{"compound": "amorphous Sc58Zr27Hf15 oxide", "method": "ML-r²SCAN with HSE06's shift", "remark": "a learned potential made the glass; this method failed a lab check", "predicted E_Tauc [eV]": 5.28}